Compound	Symmetry	Method	Interband ε2 at 5 eV
MnNi4Be3 intermetallic	P4/mmm	ML-r²SCAN	7.40
LaPtAl5 intermetallic	P4/mmm	ML-r²SCAN	8.42
Y2RhCuMg4 intermetallic	P31m	ML-r²SCAN	4.41
ZnAu2Ga	Pmma	ML-r²SCAN	3.99
ScWAs3 (scandium tungsten arsenide)	Pmn2_1	ML-r2SCAN+rVV10	13.5
Ca4As5Ge2	P2/m	ML-r²SCAN	8.29
ZrTi6Bi6	P6/mmm	ML-r²SCAN	12.7
Ti35Ta	P-6m2	ML-r²SCAN	6.91
CaLa2MgAl intermetallic	P4/mmm	ML-r²SCAN	4.12
Y4Bi3As (yttrium bismuth arsenide)	Cmmm	ML-r2SCAN+rVV10	9.5
CaAgGe (calcium silver germanide)	Imm2	ML-r²SCAN	5.68
Zr5Sc5Fe4Au6 intermetallic	P-42_1m	ML-r²SCAN	7.82
V6MoAl intermetallic	R-3	ML-r²SCAN	9.7
MoPd2Pt intermetallic	I4/mmm	ML-r²SCAN	6.36
ScV3Ni4C2O6	P1	ML-r²SCAN	4.75
SrYSi10	Cmmm	ML-r²SCAN	10.0
La3Au4Ag2Si2 (lanthanum gold silver silicide)	Immm	ML-r²SCAN	7.67
La6Ru5Cu intermetallic	Cmmm	ML-r²SCAN	8.6
CuZnFe2S4 (copper zinc iron sulfide)	I-42m	ML-r²SCAN	4.38
Mg3Cu2Ga7 intermetallic	R-3m	ML-r²SCAN	3.42
Y6Au5Zn intermetallic	Cmmm	ML-r²SCAN	6.74
BaZn2In3	Cmcm	ML-r²SCAN	3.29
LaRh2In3	Cmcm	ML-r²SCAN	8.6
Hf2InS2	R-3m	ML-r2SCAN+rVV10	6.70